# Learned estimates of DFT results for known or invented materials

With ML-r²SCAN, we obtain for the (110) surface plane of monoclinic Ag2YSbSe4 (space group P2/m) a surface energy of 0.32 J/m².
Calculations on the (11-28) surface plane of hexagonal SnInTe (space group P6_3/mmc) with ML-r²SCAN yield a work function of 4.38 eV.
With ML-r²SCAN, we obtain for Ga0.67Sr0.25Mg0.08O1.335 glass (remark: a learned potential made the glass) a formation energy of -2.50 eV/atom.
Calculations on orthorhombic Ir2Na2K4O9 (space group Pmmn) with ML-HSE06, on the structure from r2SCAN+U yield an electronic permittivity of 3.72.
Calculations on AlGaN2 (0001) contacted by AuPb2 with ML-r2SCAN with HSE06 band edges (remark: this method failed a lab check) yield an electron barrier of 1.42 eV.
With ML-r2SCAN+rVV10, we obtain for the (10-10) surface of HgInSeI (space group P3m1) (from the bulk band edges) an ionization potential of 5.55 eV.
With ML-r2SCAN with HSE06's shift, we obtain for amorphous Ti59Nb27W14 oxide (remark: a learned potential made the glass; this method failed a lab check) an estimated Tauc gap of 4.00 eV.
Calculations on LiAlGa3Si2As7 (space group P4/mbm) (at 300 K) with ML-r²SCAN yield an isotopically pure lattice thermal conductivity of 11.7 W/(m K).